Cu(HSeO3)2·2H2O in P21/c, monoclinic by ML-r2SCAN+U -> valence-band hole effective mass 15 mₑ
CaHfO5V in C2/c, monoclinic, (100)-oriented surface, from the bulk band edges by ML-hybrid DFT (HSE06) -> valence band maximum below the vacuum level 5.5 eV
amorphous SiO2/HfO2 with an oxide layer of 50% Lu and 50% Th by ML-DFT (r2SCAN) (remark: a learned potential made the glass; this method failed a lab check; the HfO2 is largely crystalline) -> threshold voltage shift -0.29 V
Ta3Mo gate electrode on a-ZrO2, with 7 interfacial O atoms per nm² by ML-DFT (r2SCAN) (remark: a learned potential made the glass) -> rigid work of separation 3.1 J/m²
Ti-terminated Ti2AlC(0001) covered by Os(0001) by ML-r2SCAN+rVV10 (remark: this method failed a lab check) -> ideal work of separation 6.1 J/m²
largely disordered Cd gate electrode on a-HfO2, with 7 interfacial O atoms per nm² by ML-DFT (r2SCAN) (remark: a learned potential made the glass; this method failed a lab check) -> effective metal work function 5.0 eV
amorphous Te78S16Sb6 by ML-r2SCAN+rVV10 (remark: a learned potential made the glass) -> Young's modulus 19 GPa
Sr2Zn6In in P-3m1, (01-14) surface by ML-DFT (r2SCAN) -> specific surface energy 0.7 J/m²
C20H12F4N2 in P21/c, monoclinic by ML-r2SCAN+rVV10 -> valence-band hole effective mass 6 mₑ
Bi3Sc5 in P63/mcm, hexagonal, (10-12)-oriented surface by ML-DFT (r2SCAN) -> specific surface energy 0.8 J/m²
B2Ge4Ir3Zn2Zr3 in P-4m2, tetragonal by ML-DFT (r2SCAN) -> shear modulus G 74 GPa
Gd8Mg9Mn3Sm4 in Cm, monoclinic by ML-DFT (r2SCAN) -> E_form 0.0 eV atom⁻¹
Ni7P2Zn in I4/mmm, tetragonal by ML-DFT (r2SCAN) -> electron-phonon resistivity at 300 K 14 μΩ·cm
Ca2Cu5O7 in P2/m, monoclinic, Ca vacancy (Va_Ca) diffusion, ion charge: 2, path: the easiest by ML-r2SCAN on a learned potential's paths -> diffusion energy barrier 1.8 eV
amorphous Al2O3-GeO2-TiO2 (28.2 mol% Al2O3 and 16.7 mol% TiO2, balance GeO2) by ML-DFT (r2SCAN) (remark: a learned potential made the glass) -> estimated energy gap including band tails 3.4 eV
manganese tetraphosphide in P-1, triclinic, Si_P by ML-r2SCAN with HSE06 band edges (remark: further charges may be stable) -> acceptor ionization energy (0/−) 0.2 eV
magnesium orthosilicate in Cmc21, orthorhombic, N_O, in the growth regime where the defect forms most readily by ML-r2SCAN with HSE06 band edges (remark: further charges may be stable) -> defect formation energy E^f for a mid-gap Fermi level 1.6 eV
amorphous S63In37 by ML-r2SCAN with HSE06's shift (remark: a learned potential made the glass; this method failed a lab check) -> estimated E_Tauc 1.8 eV
graphite/InSe monolayer junction by ML-r2SCAN+rVV10 with HSE06 band edges (remark: this method failed a lab check) -> φ_Bn 0.4 eV
Mo3Se2S2 in P1, (010) surface by ML-DFT (r2SCAN) -> *CO adsorption energy ΔE from r2SCAN -1.1 eV
PdSi(111) covered by Sr(111) by ML-r2SCAN+rVV10 (remark: this method failed a lab check) -> ideal work of separation 2.2 J/m²
ZnO/InxAl1−xN (x = 0.25) heterojunction, strained to Al0.54Ga0.46N (10−10) by ML-HSE06 + spin-orbit coupling (remark: this method failed a lab check) -> barrier height for holes going from ZnO to In0.25Al0.75N 0.3 eV
P63/mmc Ti3Al(10-10) on a P-4m2 CdZnTe2(112) [zincblende (110)] substrate by ML-r2SCAN+rVV10 (remark: this method failed a lab check) -> ideal work of separation 1.9 J/m²
Sr3La2Mg10Ag in Pc, (010) surface by ML-DFT (r2SCAN) -> work function φ 3.1 eV